amorphous Mo52Ta33Co15 | ML-r²SCAN (remark: a learned potential made the glass; the modulus is about 15% above a fully relaxed glass's) | elastic modulus (E): 156 GPa
amorphous Y70Ta20Ti10 oxide | ML-r2SCAN+rVV10 (remark: a learned potential made the glass) | elastic modulus (E): 114 GPa
amorphous cobalt-boron-phosphorus (72 at.% Co, 7 at.% B and 21 at.% P) | ML-r²SCAN (remark: a learned potential made the glass; the modulus is about 15% above a fully relaxed glass's) | elastic modulus (E): 170 GPa
amorphous Nb38Zn62 at 2.043 g/cm³ | ML-r2SCAN+rVV10 (remark: a learned potential made the glass) | elastic modulus (E): 115 GPa
amorphous (In0.6Ga0.27Al0.13)2O3 | ML-r2SCAN+rVV10 (remark: a learned potential made the glass) | elastic modulus (E): 112 GPa
amorphous zinc-niobium-nitrogen (21 at.% Zn, 9 at.% Nb and 70 at.% N, 2.568 g/cm3) | ML-r2SCAN+rVV10 (remark: a learned potential made the glass) | elastic modulus (E): 156 GPa
amorphous Ga-Sn-W-O (cation ratio Ga:Sn:W = 62:28:10) | ML-r2SCAN+rVV10 (remark: a learned potential made the glass) | elastic modulus (E): 110 GPa
amorphous zirconium-hydrogen (74 at.% Zr and 26 at.% H, 2.187 g/cm3) | ML-r2SCAN+rVV10 (remark: a learned potential made the glass) | elastic modulus (E): 82 GPa